cubic CoSi2(110)/cubic K2O(111) was studied in ML-r2SCAN+rVV10 (remark: this method failed a lab check), where its work per unit area to separate the interface into two free surfaces equals 0.6 J/m². Within ML-DFT-r2SCAN, a dilute Au solute in Nb in Im-3m is found to have an enthalpy of solution from the pure element of -0.7 eV. Al3Ta on amorphous HfO2 with 4.5 O/nm² between them was studied in ML-DFT-r2SCAN (remark: a learned potential made the glass), where its unrelaxed W_ad equals 2.8 J/m². amorphous Si92B8 oxynitride with 71% N was studied in ML-r2SCAN+rVV10 (remark: a learned potential made the glass), where its energy of formation ΔE_f equals -1.5 eV/atom. the ScB2/CdZnTe2(001) interface was studied in ML-DFT-r2SCAN, where its areal energy density of the interface equals 0.9 J/m². Cl on O's site in Ca3(PO4)2 in R-3m (in the growth that favours it most) was studied in ML-r2SCAN with HSE06 band edges (remark: further charges may be stable), where its midgap formation energy equals 3.0 eV. Within ML-r2SCAN+rVV10, monoclinic CuAl(10-1)/orthorhombic BaCl2(001) (remark: this method failed a lab check) is found to have a work per unit area to separate the interface into two free surfaces of 0.6 J/m². Within ML-r2SCAN+rVV10 with HSE06 band edges, a missing Sr atom in Sr5Se4O in #71 (in the growth regime where the defect forms most readily) (remark: further charges may be stable) is found to have a midgap formation energy of 1.2 eV. Within ML-DFT-r2SCAN, Pt3Hf in contact with amorphous Al2O3, interfacial oxygen 2 nm⁻² (remark: a learned potential made the glass) is found to have an unrelaxed W_ad of 2.6 J/m². Within ML-DFT-r2SCAN, the Hf5Ge3/CdZnTe2(001) interface is found to have an areal energy density of the interface of 0.5 J/m². Sr7AlCuP6 in #67 was studied in ML-DFT-r2SCAN, where its m_h equals 1.0 m_0. Ce2MgInSiSn in #11 was studied in ML-DFT-HSE06, where its estimated energy band gap equals 0.0 eV.